Surrogate-model predictions

- I4/m Ta4N5(001) on P4/nmm InBi(001): estimated r2SCAN+rVV10 work of separation 0.99 J/m²